Learned estimates of DFT results for possibly hypothetical materials

At the ML-HSE06 level, C9H14ClNbO6 (space group C2/c, #15) shows an estimated band gap E_g of 4.0 eV.
At the ML-HSE06 level, BaZn37Ag11Pd14 (space group Cm, #8) shows an estimated band gap E_g of 0.0 eV.
At the ML-HSE06 level, ordered Mg0.2Zn0.8Te (space group P3m1, #156) shows an estimated band gap E_g of 2.3 eV.
According to ML-HSE06, Zn(H2SO4)2(HSO4)2 (space group P21/c) has an estimated band gap E_g of 7.7 eV.
According to ML-HSE06, ordered Sr0.6Ca0.4O (space group P-3m1, #164) has an estimated band gap E_g of 4.9 eV.
At the ML-HSE06 level, MgGa3S6 (space group P1, #1) shows an estimated band gap E_g of 1.9 eV.
According to ML-HSE06, Ta4Nb2Ni9S24 (space group Cmm2, #35) has an estimated band gap E_g of 1.3 eV.
According to ML-HSE06, ZrZnP2 (space group P3m1, #156) has an estimated band gap E_g of 0.1 eV.